Surrogate-model predictions

ML-predicted HSE06 predicts that Al on Hf's site next to interstitial Hf in HfO2 [Pca21] has a binding energy for E_F pinned at mid-gap of 2.1 eV. surrogate HSE06 gives Be on Zr's site next to Zn on Hf's site in HfZrO4 [Pc] (an ordered alloy) a binding energy (Fermi level at mid-gap) of -0.23 eV.